Task: estimate the ML-r²SCAN+rVV10 with HSE06 band edges result for cubic Ag (111) on top of monoclinic MgGeO₃ (010) (remark: this method failed a lab check).
Answer: EF − Ev at the interface 3.80 eV

Task: estimate the ML-r²SCAN+rVV10 with HSE06 band edges result for tetragonal Y₂BiO₂ (001) on top of cubic InSb (110) (remark: this method failed a lab check).
Answer: EF − Ev at the interface 0.25 eV